Cs5SrS8 [Cm, #8]; ML-r2SCAN; energy spacing of the two uppermost valence bands 0.097 eV